Formula; Symmetry; Method; Absorptive part of the interband relative permittivity at 1 eV
trigonal AlGa4Mn7; P-3m1, trigonal; ML-r2SCAN; 28.3
tetragonal Bi3Mg3Nd6Se3Te8; P42/mmc, tetragonal; ML-r2SCAN+rVV10; 3.59
rhombohedral La3PdRh8; R-3m, rhombohedral; ML-r2SCAN; 50.2
trigonal Ag4Au2CeGa4La8; P-3m1, trigonal; ML-r2SCAN; 42.6
orthorhombic GeIr2Mg2PtY3; Amm2, orthorhombic; ML-r2SCAN; 38.8
triclinic Hf3Mn8Mo; P1, triclinic; ML-r2SCAN; 40.6
Ba2Co7Zn; P-4m2; ML-r2SCAN; 31.5
tetragonal Al9Ca2In2Mg7; P4/mmm, tetragonal; ML-r2SCAN; 64
orthorhombic Cu8La6PdSn3; Cmcm, orthorhombic; ML-r2SCAN; 31.7
Ba2Ni4MgAg3; P-4m2; ML-r2SCAN; 30.0
tetragonal Ba2FePd3Sb4; P-4m2, tetragonal; ML-r2SCAN; 24.8
CaIr4As12; Im-3; ML-r2SCAN; 6.1
orthorhombic As3CuY2; Pmm2, orthorhombic; ML-r2SCAN; 17.8
tetragonal PtSi4; P4/nbm, tetragonal; ML-r2SCAN; 28.8
Sc3Mg4Ge2; P-62m; ML-r2SCAN; 27.1
orthorhombic Ge3La; Cmcm, orthorhombic; ML-r2SCAN; 36.0